## SrTiO3 (strontium titanium oxide) in R-3, (0001) slab
ML-r2SCAN meta-GGA results
E_vac − E_VBM: 3.39 eV